Rough figures, taken from calculations and perturbed at random.

The approximate HSE06 value of the association energy for (Zn<sub>Ga</sub>-V<sub>In</sub>)′′′ from Zn<sub>Ga</sub>′ + V<sub>In</sub>′′ (positive means attraction) for the Zn–vacancy complex (Zn<sub>Ga</sub>–V<sub>In</sub>) in ZnGaInO<sub>4</sub> (P2/m, no. 10, atomically ordered alloy) (remark: Zn_Ga–v_In can rearrange into a lower defect) is -0.56 eV.
Here the partitioning energy (bulk In<sub>0.5</sub>Al<sub>0.5</sub>As minus bulk In<sub>0.5</sub>Ga<sub>0.5</sub>As) for O substituting for As at the In<sub>0.5</sub>Al<sub>0.5</sub>As/In<sub>0.5</sub>Ga<sub>0.5</sub>As(001) heterointerface (areal density 1.44 × 10¹⁴ cm⁻²) is given by approximate r²SCAN as -1.01 eV.
Question: For Al-vacancy-assisted migration of Al-site Zn in fcc Al, what is the energy required to form a vacancy in approximate r²SCAN? Answer: 1.0 eV.
Within approximate HSE06, the shift of the VBO and CBO (AlAs − GaAs) for the AlAs/GaAs(001) heterojunction with an interfacial H interstitial (areal density 1.56 × 10¹⁴ cm⁻²) (remark: a nearly equal site gives another shift) comes to -0.09 eV.
Next is In incorporated on Ge or Si sites at the boundary between the Si<sub>0.5</sub>Ge<sub>0.5</sub> layer and the underlying Si(110) (areal density 1.19 × 10¹⁴ cm⁻²) (remark: the alloy is an ordered stand-in), where approximate r²SCAN puts the interfacial segregation energy relative to bulk Si<sub>0.5</sub>Ge<sub>0.5</sub> at about -0.02 eV.
When the Na–P complex (Na<sub>Cd</sub>–P<sub>Te</sub>) in zincblende CdTe is treated with approximate HSE06, the association energy for (Na<sub>Cd</sub>-P<sub>Te</sub>)′ from Na<sub>Cd</sub>′ + P<sub>Te</sub>′ + h⁺ (positive means attraction) is 0.37 eV.
For the association energy for (Al<sub>Zn</sub>-Cu<sub>Zn</sub>)<sup>•</sup> from Al<sub>Zn</sub><sup>•</sup> + Cu<sub>Zn</sub><sup>×</sup> (positive means attraction) for the Al–Cu complex (Al<sub>Zn</sub>–Cu<sub>Zn</sub>) in wurtzite ZnO (P6<sub>3</sub>mc, no. 186), the approximate PBE0 value is 0.1 eV.
The entry for MgAg on gallium nitride (0001) (remark: this method failed its lab check) records the approximate r²SCAN with HSE06 band edges Schottky barrier to the valence band as about 1.55 eV.
If approximate PBE0 is used for the Zr–O complex (Zr<sub>In</sub>–O<sub>i</sub>) in bixbyite In<sub>2</sub>O<sub>3</sub> (Ia-3, no. 206), the resulting association energy for (Zr<sub>In</sub>-O<sub>i</sub>)<sup>•</sup> from Zr<sub>In</sub><sup>•</sup> + O<sub>i</sub><sup>×</sup> (positive means attraction) is 1.01 eV.
Result for Al on Si's site next to a vacancy of O in ZrSiO4 (I41/amd), approximate PBE0 level, association energy for (Al<sub>Si</sub>-V<sub>O</sub>)′′ from Al<sub>Si</sub>′ + V<sub>O</sub>′ (positive means attraction): -0.11 eV.
With exchange and correlation described by approximate r²SCAN, the E<sub>mig</sub> for 3D diffusion for Ru migration by the vacancy mechanism in Al (Fm-3m, fcc, on Al's site, paired with a vacancy of Al) is 2.0 eV.
Modelling the Sc-for-Al or Sc-for-In substitution at the heterointerface of In<sub>0.5</sub>Al<sub>0.5</sub>As on (001)-oriented InP (areal density 1.43 × 10¹⁴ cm⁻²) with approximate r²SCAN, one finds that the interfacial segregation energy relative to bulk InP is 0.01 eV.
At the approximate r²SCAN level, the charge-state transition level (1+/3+) referenced to the VBM for P on C's site next to interstitial O in 4H-SiC (P63mc) (remark: P_C–O_i(+1) is lower with its parts further apart; at or just beyond a band edge in HSE06) is -0.49 eV.
The interfacial segregation energy relative to bulk GaAs obtained with approximate r²SCAN for the Mg-for-Ga or Mg-for-In substitution at the heterointerface of In<sub>0.25</sub>Ga<sub>0.75</sub>As on (001)-oriented GaAs (areal density 0.78 × 10¹⁴ cm⁻²) is about -0.1 eV.
We consider sample 4 of the contact of amorphous Ti<sub>0.33</sub>(Si,Ge)0.67 on Si<sub>0.5</sub>Ge<sub>0.5</sub> with Ge replaced by Ga at plane 5, site 3 (1 Ge and 3 Si neighbours), for which the approximate r²SCAN (VASP, relaxed, force limit: 0.02, k points: 6) electron injection barrier shift is 0.76 eV.
Based on approximate r²SCAN, the metastable charge-state transition level (3-/2-) referenced to the VBM for a substitutional W impurity at the Hf site (W<sub>Hf</sub>) in ZrHfO<sub>4</sub> (Pc, no. 7, atomically ordered alloy) (remark: some electrons of W_Hf(-3) may be the host's own) is estimated at 3.88 eV.
The short answer is that the approximate HSE06 charge-state transition level (2-/0) under the CBM for the Si–C complex (Si<sub>C</sub>–C<sub>i</sub>) in diamond (C) is 1.87 eV.
